Machine-learning estimates, not calculations

At the ML-r2SCAN level, Fe(Ti) diffusing via V(Ti) in the 0 charge state in TiO2 (rutile) shows a rate-limiting migration barrier of 2.08 eV. At the ML-estimated HSE06 level, the first-neighbour pair formed by an extra Co atom between lattice sites and Bi occupying one Si site in zinc-blende SiC shows a fixed-charge binding energy for Bi_Si(+1) + Co_i(+1) + e⁻ → Bi_Si–Co_i(+1) of -0.35 eV. According to estimated HSE06, Lu on Al's site next to Mg on Al's site in α-Al2O3 (R-3c) has an energy gain upon Lu_Al(0) + Mg_Al(0) → Lu_Al–Mg_Al(0) of 0.38 eV. According to surrogate r2SCAN, Pd migration by the interstitial mechanism in HfO2 (P21/c) (monoclinic, charge +1) has a migration barrier of 2.91 eV. According to ML-estimated r2SCAN, the interstitial S atom with charge +2 in ZrO2 (P42/nmc) (tetragonal) has a rate-limiting migration barrier of 1.43 eV. At the ML-predicted HSE06 level, P at a site normally held by Si adjacent to the Sc-on-Si substitution in α-quartz SiO2 (P3221) shows a binding energy (positive if they attract) (P_Si(+1) + Sc_Si(0) → P_Si–Sc_Si(+1)) of 0.69 eV. According to surrogate r2SCAN, As hopping via vacancies in Ga2O3 (C2/m) (β-phase, on O's site, paired with a vacancy of O, charge +1) has a diffusion barrier of 2.55 eV. At the ML-predicted HSE06 level, the Sn_Zn substitutional defect adjacent to the Be-on-In substitution in InGaZnO4 (P2/m) (an ordered alloy) shows a fixed-charge binding energy for Be_In(0) + Sn_Zn(+2) → Be_In–Sn_Zn(+2) of 0.23 eV.